| Compound | Theory | Remark | Predicted Tauc gap [eV] |
|---|---|---|---|
| GaGeS glass (atomic ratio Ga:Ge:S = 20:6:74) | ML-r2SCAN with HSE06's shift | a learned potential made the glass; this method failed a lab check | 2.12 |
| Y15.4Hf12.4La7.5Al2.3O62.5 glass | ML-r2SCAN with HSE06's shift | a learned potential made the glass; this method failed a lab check | 5.46 |
| amorphous In45La33W22 oxide | ML-r2SCAN with HSE06's shift | a learned potential made the glass; this method failed a lab check | 3.93 |
| amorphous K77P23 oxide | ML-r2SCAN with HSE06's shift | a learned potential made the glass; this method failed a lab check | 4.41 |
| Ti17.7Ge15.7O66.7 glass | ML-r2SCAN with HSE06's shift | a learned potential made the glass; this method failed a lab check | 4.39 |
| SbBTe glass (atomic ratio Sb:B:Te = 13:21:66) | ML-r2SCAN with HSE06's shift | a learned potential made the glass; this method failed a lab check | 0.88 |
| Hf–Si–O–N glass (27.5 at.% Hf, 10.7 at.% Si, 32.8 at.% O and 29.1 at.% N) | ML-r2SCAN with HSE06's shift | a learned potential made the glass; this method failed a lab check | 3.62 |
| amorphous Si52B25Al23 oxide | ML-r2SCAN with HSE06's shift | a learned potential made the glass; this method failed a lab check | 7.15 |
| GeTeS glass (atomic ratio Ge:Te:S = 4:82:14) | ML-r2SCAN with HSE06's shift | a learned potential made the glass; this method failed a lab check | 0.54 |
| amorphous Si54Zr46 oxide | ML-r2SCAN with HSE06's shift | a learned potential made the glass; this method failed a lab check | 5.63 |
| Hf–Ba–O–N glass (23.8 at.% Hf, 22.9 at.% Ba, 19.2 at.% O and 34.1 at.% N) | ML-r2SCAN with HSE06's shift | a learned potential made the glass; this method failed a lab check | 2.77 |
| amorphous Si42Al33Y25 oxynitride with 30% N | ML-r2SCAN with HSE06's shift | a learned potential made the glass; this method failed a lab check | 4.88 |
| Hf21.2La8.3Zr5.2O65.3 glass | ML-r2SCAN with HSE06's shift | a learned potential made the glass; this method failed a lab check | 5.39 |
| Hf24.7Ta7.4O67.9 glass | ML-r2SCAN with HSE06's shift | a learned potential made the glass; this method failed a lab check | 4.98 |
| La–Sc–O–N glass (34.9 at.% La, 10.4 at.% Sc, 27.9 at.% O and 26.8 at.% N) | ML-r2SCAN with HSE06's shift | a learned potential made the glass; this method failed a lab check | 2.74 |
| amorphous Mo74P15Hf11 oxide | ML-r2SCAN with HSE06's shift | a learned potential made the glass; this method failed a lab check | 3.98 |